{"compound": "CaRhZn2Ge", "space_group": "P4/mmm", "method": "ML-r²SCAN", "predicted energy band gap [eV]": 0.00}
{"compound": "orthorhombic BaMoO4", "space_group": "Pna21, orthorhombic", "method": "ML-r²SCAN+U", "clamped-ion dielectric permittivity ε(∞)": 3.31}